Neither calculated nor measured, every value below is a machine-learned model's estimate of what the named method would find. Some random noise has been added.

For a molybdenum–sodium defect pair (Mo<sub>i</sub>–Na<sub>i</sub>) in hexagonal La<sub>2</sub>O<sub>3</sub>, the pairing energy (neutral pair from neutral constituents, energy cost of separating the pair) at the estimated DFT-HSE06 level of theory is about 1.3 eV.
Based on estimated DFT-HSE06, the association energy (positive if bound) for neutral pair from neutral constituents for gallium substituting for beryllium next to platinum substituting for beryllium (Ga_{Be}–Pt_{Be}) in wurtzite BeO is estimated at 1.41 eV.
The estimated DFT-HSE06 functional places the binding energy (positive if they attract) (between neutral defects) for the (Co_i + Ag_i) complex in zinc blende boron nitride at 2.5 eV.
Based on estimated DFT-HSE06, the binding energy (neutral pair from neutral constituents, energy released on pairing) for the C–Re complex (C<sub>N</sub>–Re<sub>B</sub>) in h-boron nitride (P6<sub>3</sub>/mmc, no. 194) is estimated at 1.9 eV.
The value we adopt for the estimated DFT-HSE06 binding energy (positive if they attract) (between neutral defects) of cobalt in an interstitial position neighboring an oxygen monovacancy in zircon-type HfSiO4 is 3.9 eV.
For a system consisting of the (Ni_Al + Ag_Al) complex in theta-Al2O3, the estimated DFT-HSE06 binding energy for neutral defects (isolated defects minus complex) is about 0.5 eV.
The pair binding energy (positive if bound) for neutral defects obtained with estimated DFT-HSE06 for the Nᵢ–Si_P center in zincblende indium phosphide (F4̄3m, cubic) is about 1.5 eV.
The estimated DFT-HSE06 data give the binding energy (positive if they attract) (between neutral defects) for Cr on Ti's site next to Ni on Ti's site in rutile TiO2 (P42/mnm) as 1.3 eV.
Note that the estimated DFT-HSE06 binding energy (positive if they attract) (between neutral defects) for Li on Hf's site next to Li on Hf's site in HfO2 (Pca21) is -0.1 eV.
The predicted E$_{bind}$ (> 0 is attractive) for neutral defects for a Nb–Nb defect pair (Nb$_{W}$–Nb$_{i}$) in tungstenite (WS$_{2}$) (P6$_{3}$/mmc), using estimated DFT-HSE06, is 1.73 eV.
The predicted E<sub>b</sub> (> 0 is attractive) for neutral defects for the phosphorus-manganese pair (P<sub>Sc</sub>–Mn<sub>Sc</sub>) in C-type scandia, using estimated DFT-HSE06, is 0.2 eV.
Property: pair binding energy for neutral pair from neutral constituents (positive = bound); system: the Li-B pair (Li(i)–B(i)) in zinc selenide; estimated DFT-HSE06 value: 1.1 eV.
